formula  space group  system  method  defect formation enthalpy ΔH_f [eV]
intermetallic ZrRhIn₂  I4/mmm  neutral Zr-site vacancy (VZr), Zr-rich chemical potentials  ML-DFT-r2SCAN  1.52
intermetallic ZrTaGa  P4/nmm  neutral Ta-site vacancy (VTa), Ta-rich chemical potentials  ML-DFT-r2SCAN  2.93
Zr2GeN  P63/mmc  neutral Ge vacancy, Ge-rich  ML-DFT-r2SCAN  1.64
Ni3Ag2Se2  R-3m  neutral Se vacancy, Se-rich  ML-DFT-r2SCAN  2.31
Al₂Zn₂PN₅  Pc  neutral Zn-site vacancy (VZn), Zn-rich chemical potentials  ML-DFT-r2SCAN  4.78
hafnium titanium tantalum nitride HfTi₂TaN₄  R3̄  neutral N-site vacancy (VN), N-rich chemical potentials  ML-DFT-r2SCAN  2.59
C₂₀H₁₉F  P1̄  neutral C-site vacancy (VC), C-rich chemical potentials  ML-DFT-r2SCAN  0.16
Co  Fm-3m  neutral Co vacancy, Co-rich  ML-DFT-r2SCAN  1.85